Neural-network predictions for materials that may not exist (not first-principles results):

| formula | symmetry | case | functional | remark | result |
|---|---|---|---|---|---|
| hexagonal Ca3LaAlMoN6 | P63mc, No. 186 | (10-13) surface, from the bulk band edges | ML-r²SCAN | - | IP 3.14 eV |
| Eu6Pa3SnO13 | Pna21 | (210) surface | ML-r²SCAN | - | work function 2.43 eV |
| 1L PtTe2 supported on TaSe2 | - | - | ML-r²SCAN+rVV10 | - | unrelaxed W_sep 0.34 J m-2 |
| Cd dissolved in Mo at 750 K | - | - | ML-r²SCAN | - | grain-boundary segregation free energy ΔG_seg -0.98 eV |
| orthorhombic TiAsSe | Immm, No. 71 | (011) surface | ML-r²SCAN+D4 | - | surface energy γ 0.61 J m-2 |
| orthorhombic ScNbIr2Sn2 | Pmn21, No. 31 | (010) surface, from the bulk band edges | ML-r²SCAN | - | IP 4.12 eV |
| tetragonal C3H6ON2 | I41/a, No. 88 | H_i center | ML-HSE06 | further charges may be stable | acceptor level (0/1-) above Ev 4.13 eV |
| monoclinic Cu2MgSiTeN3 | Cm, No. 8 | - | ML-r²SCANh | - | static dielectric constant 11.9 |